ML-r²SCAN gives Al6ScHf2SrSi3 (space group P-3m1) a Fermi velocity vF (rms) of 5.62 ×10⁵ m/s.
ML-r²SCAN gives In2AgCuPd2La2 (space group P-4m2) a Fermi velocity vF (rms) of 5.09 ×10⁵ m/s.
ML-r²SCAN gives Y4Co6SiAs4P2 (space group P-6m2) a Fermi velocity vF (rms) of 3.20 ×10⁵ m/s.
ML-r²SCAN gives Cu2Pd9Nb (space group P4/mmm) a Fermi velocity vF (rms) of 2.88 ×10⁵ m/s.